Surrogate-model predictions

With ML-HSE06, we obtain for Ti on Hf's site next to interstitial Hf in HfO2 (Pca21) a neutral binding energy of 2.42 eV.